Surrogate-model predictions

Lu on Ca's site next to Re on Ca's site in CaF2 [Fm-3m] was studied in ML-DFT-HSE06 (remark: shallow levels aren't counted), where its acceptor ionization energy (0/-1) equals 8.38 eV.
A substitutional S impurity at the O site paired with a substitutional W impurity at the Ti site in anatase TiO$_{2}$ [I4$_{1}$/amd] was studied in ML-predicted DFT-HSE06 (remark: shallow levels aren't counted), where its E(+6/+4) - E$_{VBM}$ equals 1.79 eV.
A substitutional In impurity at the Ga site paired with a substitutional Nb impurity at the Ga site in gallium nitride (GaN) was studied in ML-estimated DFT-HSE06 (remark: shallow levels aren't counted), where its E(+2/+1) - E$_{VBM}$ equals 2.09 eV.
Within estimated DFT-HSE06, a substitutional F dopant paired with Cl at an interstitial site in Si (remark: shallow levels aren't counted) is found to have an E(+2/+1) - E$_{VBM}$ of 0.26 eV.
Within surrogate DFT-HSE06, a substitutional Al impurity at the Si site paired with a substitutional Cl impurity at the C site in 4H-SiC (remark: shallow levels aren't counted) is found to have an E(+2/+1) - E$_{VBM}$ of 2.24 eV.
Within surrogate DFT-HSE06, a substitutional N impurity at the O site paired with Fe at an interstitial site in monoclinic HfO$_{2}$ (remark: shallow levels aren't counted) is found to have an acceptor ionization energy (0/-1) of 3.98 eV.
A substitutional Ge impurity at the Zr site paired with a substitutional Mg impurity at the Zr site in hafnium zirconium oxide (HfZrO$_{4}$) [Pc] (atomically ordered alloy) was studied in ML-estimated DFT-HSE06 (remark: shallow levels aren't counted), where its E(-2/-4) - E$_{VBM}$ equals 4.43 eV.
Within ML-predicted DFT-HSE06, W on Zr's site next to interstitial F in monoclinic ZrO2 [P21/c] (remark: shallow levels aren't counted) is found to have an E(+1/0) - E$_{VBM}$ of 3.15 eV.
Within ML-predicted DFT-HSE06, a substitutional Ag impurity at the Si site paired with Li at an interstitial site in zinc-blende SiGe [F-43m] (atomically ordered alloy) (remark: shallow levels aren't counted) is found to have an E(+1/0) - E$_{VBM}$ of 0.1 eV.
Within ML-predicted DFT-HSE06, a substitutional Ga impurity at the Sc site paired with a substitutional Zr impurity at the Sc site in cubic Sc$_{2}$O$_{3}$ [Ia-3] (remark: shallow levels aren't counted) is found to have an E(+1/-1) - E$_{VBM}$ of 4.99 eV.
Within ML-DFT-HSE06, Li on Si's site next to interstitial Cu in alpha-quartz SiO2 [P3221] (remark: shallow levels aren't counted) is found to have an acceptor ionization energy (0/-1) of 2.99 eV.
A substitutional Ni impurity at the Al site paired with Ni at an interstitial site in theta-Al$_{2}$O$_{3}$ was studied in surrogate DFT-HSE06 (remark: shallow levels aren't counted), where its acceptor ionization energy (0/-1) equals 4.24 eV.
Within surrogate DFT-HSE06, H at an interstitial site paired with vanadium at an interstitial site in beta-Ga$_{2}$O$_{3}$ (remark: shallow levels aren't counted) is found to have an E(+4/+3) - E$_{VBM}$ of 1.64 eV.
A substitutional Ti impurity at the Hf site paired with Cu at an interstitial site in zircon-type HfSiO$_{4}$ was studied in ML-DFT-HSE06 (remark: shallow levels aren't counted), where its E(-2/-3) - E$_{VBM}$ equals 6.74 eV.
P on O's site next to Sc on Ce's site in ceria (CeO2) [Fm-3m] was studied in estimated DFT-HSE06 (remark: shallow levels aren't counted), where its E(+4/+2) - E$_{VBM}$ equals 1.86 eV.
Within estimated DFT-HSE06, a substitutional Ca impurity at the Ge site paired with Co at an interstitial site in rutile GeO$_{2}$ [P4$_{2}$/mnm] (remark: shallow levels aren't counted) is found to have an E(+3/+2) - E$_{VBM}$ of 0.08 eV.
La on Si's site next to Ti on Si's site in β-Si3N4 [P63/m] was studied in ML-predicted DFT-HSE06 (remark: shallow levels aren't counted), where its E(-1/-2) - E$_{VBM}$ equals 4.24 eV.
A substitutional W impurity at the Ga site paired with Li at an interstitial site in gallium arsenide (GaAs) was studied in surrogate DFT-HSE06 (remark: shallow levels aren't counted), where its E(+2/+1) - E$_{VBM}$ equals 0.66 eV.
Nb on In's site next to O on P's site in zinc-blende InP [F-43m] was studied in ML-predicted DFT-HSE06 (remark: shallow levels aren't counted), where its E(+3/+2) - E$_{VBM}$ equals 0.17 eV.
Y on Zr's site next to interstitial K in ZrSiO4 [I41/amd] was studied in ML-DFT-HSE06 (remark: shallow levels aren't counted), where its E(0/-2) - E$_{VBM}$ equals 6.14 eV.
A substitutional Ag impurity at the Ga site paired with a missing P atom in gallium phosphide (GaP) was studied in ML-estimated DFT-HSE06 (remark: shallow levels aren't counted), where its E(+1/-1) - E$_{VBM}$ equals 0.69 eV.
Within ML-predicted DFT-HSE06, a substitutional F impurity at the O site paired with vanadium at an interstitial site in zinc oxide (ZnO) (remark: shallow levels aren't counted) is found to have an E(+4/+3) - E$_{VBM}$ of 0.78 eV.
Within estimated DFT-HSE06, Fe on B's site next to a vacancy of B in h-BN [P63/mmc] (remark: shallow levels aren't counted) is found to have an E(-1/-2) - E$_{VBM}$ of 3.61 eV.
A substitutional In dopant paired with a substitutional Sn dopant in C [Fd-3m] was studied in estimated DFT-HSE06 (remark: shallow levels aren't counted), where its acceptor ionization energy (0/-1) equals 3.46 eV.